crystal; symmetry; system; functional; migration barrier [eV]
FeHfNi; P-62m, no. 189; migration of the Fe interstitial, path: the easiest; ML-r2SCAN on a learned potential's paths; 0.55